ML estimates for real and hypothetical materials.

ML-DFT (r2SCAN) run on In1 O8 Rb3 V2 (P-3m1, trigonal) finished: optical dielectric constant = 3.21
ML-hybrid DFT (HSE06) run on Ag3 Nb1 S4 (P-43m, cubic) finished: optical dielectric constant = 4.52
ML-hybrid DFT (HSE06) run on Ge1 O6 Ta2 (C2/m, monoclinic) finished: optical dielectric constant = 4.77
ML-DFT (r2SCAN) run on Eu1 K2 Se5 Si1 (P2_1/c, monoclinic) finished: ε_∞ (r2SCAN) = 5.25
ML-hybrid DFT (HSE06) run on Ag3 Au1 Ba2 F6 P12 (P312, trigonal) finished: optical dielectric constant = 5.91
ML-DFT (r2SCAN) run on Al2CTe (I-42d) finished: ε_∞ (r2SCAN) = 8.5
ML-hybrid DFT (HSE06) run on YNiAs (F-43m) finished: optical dielectric constant = 14.8
ML-r2SCAN+U and PBEsol+U run on Mg2 Ni3 O5 (Immm, orthorhombic) finished: optical dielectric constant = 4.79
ML-hybrid DFT (HSE06) run on F6 K2 U1 (Cmcm, orthorhombic) finished: optical dielectric constant = 2.23
ML-hybrid DFT (HSE06) run on Co1 Cs2 O4 Sn1 (I-4, tetragonal) finished: optical dielectric constant = 3.35
ML-DFT (r2SCAN) run on Ge1 Mg1 Te2 (P3m1, trigonal) finished: ε_∞ (r2SCAN) = 12.1
ML-hybrid DFT (HSE06) run on F6 Fe2 Zn1 (P4_2/mnm, tetragonal) finished: optical dielectric constant = 2.36
ML-hybrid DFT (HSE06) run on Al1 Ba1 La1 S4 (P2_1/m, monoclinic) finished: optical dielectric constant = 4.97
ML-DFT (r2SCAN) run on Pd3 Se8 Ta2 (P-1, triclinic) finished: ε_∞ (r2SCAN) = 12.3
ML-r2SCAN and r2SCAN+rVV10 run on RuAsP3 (P1) finished: optical dielectric constant = 16.6
ML-DFT (r2SCAN) run on Gd1 K1 O4 Sn1 (P-42_1m, tetragonal) finished: ε_∞ (r2SCAN) = 3.53